Rough figures, taken from calculations and perturbed at random

{"compound": "rutile SnO₂", "space_group": "No. 136", "system": "defect pair of Zn incorporated on the Sn sublattice and Ta incorporated on the Sn sublattice", "method": "approximate HSE06", "transition level above valence band (0/-1) [eV]": 1.25}